Surrogate-model predictions

Crystal, Theory, Work of separation [J/m²]
Ag3Sn(100) [Pmmn] on CuAu3(110) [Pm-3m], ML-predicted r2SCAN+rVV10, 2.1